Approximate values from a learned model for real and hypothetical materials (not simulated directly)

ML-DFT (r2SCAN) run on Pd alloyed with Pb (T = 800 K) finished: grain boundary segregation free energy = -0.3 eV
ML-DFT (r2SCAN) run on Al2ZnCu3SbS8 (P1, #1) finished: shear modulus G = 29 GPa
ML-DFT (r2SCAN) run on Sr2Rh4SiSb3 (P-4m2, #115) finished: plasma frequency ωp = 3.8 eV
ML-r²SCAN+U run on Ca2NiNb2O8 (C2/c, #15), T = 300 K finished: isotopically pure κph = 2.6 W/m-K
ML-r²SCAN+rVV10 run on ThN (110)/Nb3Al2C (110) interface, fit 2 (remark: this method failed a lab check) finished: work of separation = 3.0 J/m^2
ML-r²SCAN+rVV10 with HSE06 band edges run on NbSb2 (001) contact on SrTa2O6 (100) (remark: this method failed a lab check) finished: n-type Schottky barrier height = 0.2 eV
ML-r²SCAN+rVV10 run on melt-quenched amorphous Zn0.56In0.27W0.17O1.475 (remark: a learned potential made the glass) finished: formation energy per atom (E_form) = -1.8 eV atom⁻¹
ML-r²SCAN+rVV10 run on BaSnF6 (10-10)/RbDyS2 (0001) interface (remark: this method failed a lab check) finished: work of separation = 0.4 J/m^2
ML-DFT (r2SCAN) run on InSb4Te7(10-10) surface (P-3m1, #164) finished: vacuum work function = 4.5 eV
ML-hybrid DFT (HSE06) run on NaVF5 (C2/c, #15) finished: optical dielectric constant = 2.1
ML-DFT (r2SCAN) run on SrRhHg (P-62m, #189) finished: shear modulus G = 27 GPa
ML-hybrid DFT (HSE06) run on tin monoxide (SnO) (Pca21, #29), native tin interstitial (remark: further charges may be stable) finished: acceptor ionization energy (0/-1) = 1.7 eV
an ML model of a dielectric-dependent hybrid + SOC run on KTa0.75Nb0.25O3/BiInO3 heterojunction, coherently strained to (001)-oriented KNbO3 (remark: this method failed a lab check) finished: band offset VBM(KTa0.75Nb0.25O3) − VBM(BiInO3) = -0.8 eV
ML-DFT (r2SCAN) run on CaFeIrSi2 (I-4m2, #119), neutral missing silicon atom, Si-rich conditions finished: energy of formation = 3.0 eV
ML-r²SCAN+rVV10 with HSE06 band edges run on SrN2O6 (100) on SrTiO3 (110) finished: band offset VBM(SrN2O6) − VBM(SrTiO3) = -1.7 eV
ML-HSE06 + SOC run on In0.1875Al0.6875Ga0.125As/SiGe (87.5% Ge) heterojunction, coherently strained to (001)-oriented GaAs (remark: this method failed a lab check) finished: band offset VBM(In0.1875Al0.6875Ga0.125As) − VBM(Si0.125Ge0.875) = -0.8 eV